According to ML-r2SCAN, B₂₀Fe₅₈Si₂₂ glass (remark: a learned potential made the glass; the modulus is about 15% above a fully relaxed glass's) has an E of 188 GPa.